# Approximate values from a learned model for possibly hypothetical materials (not first-principles results)

Calculations on MgTiSiO5 (Cc) with ML-r2SCAN yield an electron effective mass of 3 m0.